# Estimates from a network trained on simulations for possibly hypothetical materials

| formula | space group | functional | 700–1350 nm absorption cross section per volume of a sphere in water in the small-particle limit [μm²/μm³] |
|---|---|---|---|
| tetragonal Ir3RhTh4 | I4/mmm | ML-DFT-r2SCAN | 5.7 |
| hexagonal Al3TaLa2 | P63/mmc | ML-DFT-r2SCAN | 4.1 |
| TmTaSi | P4/nmm | ML-DFT-r2SCAN | 5.5 |
| ScCuPdZn | F-43m | ML-DFT-r2SCAN | 3.0 |
| tetragonal Y6Zn3Ge4As9Pt8 | P-4m2 | ML-DFT-r2SCAN | 6.0 |
| Cu4SbAl3 | R-3m | ML-DFT-r2SCAN | 3.0 |
| CaMgRhGe | Pmmm | ML-DFT-r2SCAN | 6.2 |
| tetragonal PtPdCd3Sr3 | P-4m2 | ML-DFT-r2SCAN | 6.1 |
| rhombohedral Ta8N5 | R-3m | ML-DFT-r2SCAN | 4.7 |
| IrPd3Sn4 | Pm | ML-DFT-r2SCAN | 5.1 |
| tetragonal Ga3Ru2Sc4 | P42/nnm | ML-DFT-r2SCAN | 4.5 |
| orthorhombic RhY | Pnma | ML-DFT-r2SCAN | 4.1 |
| ScRhCu2 | P63mc | ML-DFT-r2SCAN | 5.3 |
| orthorhombic Ni4Hf3Si4 | Immm | ML-DFT-r2SCAN | 4.5 |
| LaFe3 | R-3m | ML-DFT-r2SCAN | 4.6 |
| tetragonal LiSiNiIr2 | I4/mmm | ML-DFT-r2SCAN | 4.7 |
| Zr2BN | R-3m | ML-DFT-r2SCAN | 7.2 |
| tetragonal La5In3B12Ir3Pt6 | I4/mmm | ML-DFT-r2SCAN | 6.5 |
| triclinic Pd3Zn3V6Ba4 | P-1 | ML-DFT-r2SCAN | 5.5 |
| cubic Zn6Al10Y4Sr3 | P-43m | ML-DFT-r2SCAN | 4.0 |
| monoclinic Pd8Ti2Na | C2/m | ML-DFT-r2SCAN | 4.0 |
| monoclinic W9Pt4Ni3Mn8 | Pm | ML-DFT-r2SCAN | 3.5 |
| NbAl8Fe7Co6Pd3 | P21/c | ML-DFT-r2SCAN | 5.1 |
| orthorhombic PdHoGe2 | Immm | ML-DFT-r2SCAN | 5.4 |